Estimated by a model fitted to DFT

ZnSe, Al substituting for Zn complexed with Ti substituting for Zn; surrogate HSE06 (remark: shallow levels aren't counted); E(2+/+) - E_VBM 1.22 eV
α-quartz SiO₂ (space group P3₂21), Al substituting for Si complexed with a missing Si atom; surrogate HSE06 (remark: shallow levels aren't counted); E(2−/3−) - E_VBM 5.5 eV
InP, C substituting for P complexed with the Fe interstitial; ML-estimated HSE06 (remark: shallow levels aren't counted); E(+/0) - E_VBM 0.71 eV
wurtzite BeO, Zr substituting for Be complexed with the Cl interstitial; estimated HSE06 (remark: shallow levels aren't counted); E(2+/+) - E_VBM 3.56 eV